Machine-learning estimates

silver chromium hafnium sulfide (AgCrHfS4) [Cm] / ML-r²SCAN / highest LO phonon frequency at Γ: 362 cm⁻¹
RuOS [P2_13] / ML-r²SCAN / highest LO phonon frequency at Γ: 608 cm⁻¹
PbHf(PO4)2 [C2/c] / ML-r²SCAN / highest LO phonon frequency at Γ: 1198 cm⁻¹
Cs8Mg3Si3HgGeTe16 [Cmcm] / ML-r²SCAN / highest LO phonon frequency at Γ: 399 cm⁻¹
tin zirconium sulfide (Sn2ZrS6) [C2/m] / ML-r2SCAN+rVV10 / highest LO phonon frequency at Γ: 349 cm⁻¹
Li2Se [Pnma] / ML-r²SCAN / highest LO phonon frequency at Γ: 430 cm⁻¹
Ag2Al2SeS3 [P-1] / ML-r²SCAN / highest LO phonon frequency at Γ: 494 cm⁻¹
lithium beryllium bismuth oxide (LiBeBiO3) [P-1] / ML-r²SCAN / highest LO phonon frequency at Γ: 982 cm⁻¹
cesium rubidium silver chloride (Cs3RbAg2Cl6) [C2/c] / ML-r2SCAN+rVV10 / highest LO phonon frequency at Γ: 230 cm⁻¹
Ba3Y3Ag3GeSe6S7 [Cmcm] / ML-r²SCAN / highest LO phonon frequency at Γ: 369 cm⁻¹
rubidium sodium neptunium oxide (Rb4NaNp3O12) [I4/mmm] / ML-r2SCAN+U / highest LO phonon frequency at Γ: 800 cm⁻¹
InVAsO6 [C2/c] / ML-r2SCAN+U / highest LO phonon frequency at Γ: 759 cm⁻¹
barium titanium oxide (Ba3Ti2O7) [I4/mmm] / ML-r²SCAN / highest LO phonon frequency at Γ: 689 cm⁻¹
dysprosium nickel aluminum selenide (Dy3NiAlSe7) [P6_3] / ML-r²SCAN / highest LO phonon frequency at Γ: 397 cm⁻¹
CdSeO3 [Pnma] / ML-r²SCAN / highest LO phonon frequency at Γ: 808 cm⁻¹
HgH2C4O4 [C2/c] / ML-r²SCAN / highest LO phonon frequency at Γ: 3202 cm⁻¹